Learned estimates of DFT results (not simulated directly)

When ordered Si1.5Ge0.5S3 [No. 11] is calculated with ML-r2SCAN+rVV10, the mass per unit volume is 2.7 g/cm³.